Estimated by a model fitted to DFT

ML-estimated r²SCAN+rVV10 run on P4/mcc TaTe4(100) on Fm-3m Pd(111) finished: work of separation = 1.74 J/m^2
ML-estimated r²SCAN+rVV10 run on Pt (111) deposited on LaPd3 (100) finished: work of separation = 3.79 J/m^2
ML-estimated r²SCAN+rVV10 run on P4/nmm PbClF(001) on Fd-3m ZnAl2O4(100) finished: work of separation = 1.09 J/m^2
ML-estimated r²SCAN+rVV10 run on V2AlC (0001) deposited on VIr3 (111) finished: work of separation = 5.91 J/m^2
ML-estimated r²SCAN+rVV10 run on LaH2 (110) deposited on BaNbO3 (100) finished: work of separation = 1.45 J/m^2
ML-estimated r²SCAN+rVV10 run on Im-3m W(111) on P6/mmm FeSn(10-10) finished: work of separation = 3.68 J/m^2
ML-estimated r²SCAN+rVV10 run on Zr2Ni (110) deposited on CaTe (100) (remark: this method failed a lab check: work of separation) finished: work of separation = 1.37 J/m^2
ML-estimated r²SCAN+rVV10 run on MnPt (110) deposited on ilmenite-type CaSnO3 (10-14) (remark: this method failed a lab check: work of separation) finished: work of separation = 1.76 J/m^2
ML-estimated r²SCAN+rVV10 run on Yb (100) deposited on CaH2 (011) (remark: this method failed a lab check: work of separation) finished: work of separation = 1.09 J/m^2
ML-estimated r²SCAN+rVV10 run on Ta2Ni (110) deposited on Sc2Si2O7 (010) (remark: this method failed a lab check: work of separation) finished: work of separation = 2.4 J/m^2
ML-estimated r²SCAN+rVV10 run on Pm-3m HoTl(100) on Fm-3m ZrN(100) finished: work of separation = 2.25 J/m^2
ML-estimated r²SCAN+rVV10 run on La (001) on a Ti2N (111) (anti-rutile structure) substrate (remark: this method has passed no lab check, and failed one on pairs that react) finished: work of separation = 2.05 J/m^2
ML-estimated r²SCAN+rVV10 run on Fm-3m Au(100) on I-4 BPO4(100) (remark: this method failed a lab check: work of separation) finished: work of separation = 0.3 J/m^2
ML-estimated r²SCAN+rVV10 run on Nb2GaC (0001) deposited on Mg (10-11) finished: work of separation = 3.07 J/m^2
ML-estimated r²SCAN+rVV10 run on Ce(001) on NbO(110) (niobium monoxide structure) (remark: this method has passed no lab check, and failed one on pairs that react) finished: work of separation = 3.38 J/m^2
ML-estimated r²SCAN+rVV10 run on Ir3Si4 (100) deposited on trigonal GeO2 (10-10) (remark: this method failed a lab check: work of separation) finished: work of separation = 2.8 J/m^2
ML-estimated r²SCAN+rVV10 run on Cu (110) deposited on ScAlN2 (100) [wurtzite (11-20)] (remark: this method failed a lab check: work of separation) finished: work of separation = 1.9 J/m^2
ML-estimated r²SCAN+rVV10 run on Fm-3m YSe(100) on P-3m1 Ta2C(0001) finished: work of separation = 2.05 J/m^2
ML-estimated r²SCAN+rVV10 run on Ra (100) deposited on Al (111) finished: work of separation = 1.04 J/m^2
ML-estimated r²SCAN+rVV10 run on LaH2 (110) deposited on Ca3WO6 (001) (remark: this method failed a lab check: work of separation) finished: work of separation = 1.25 J/m^2
ML-estimated r²SCAN+rVV10 run on Pt2Si (112) deposited on rhombohedral LaAlO3 (01-12) (remark: this method failed a lab check: work of separation) finished: work of separation = 1.77 J/m^2
ML-estimated r²SCAN+rVV10 run on Y2BiO2 (001) deposited on PtGe (001) finished: work of separation = 2.8 J/m^2
ML-estimated r²SCAN+rVV10 run on Nb3Si (100) deposited on MoB2 (10-11) finished: work of separation = 4.53 J/m^2
ML-estimated r²SCAN+rVV10 run on CuZn (110) on an In2O3 (11−20) (corundum structure) substrate (remark: this method failed a lab check: a work of adhesion's change between two substrates) finished: work of separation = 1.3 J/m^2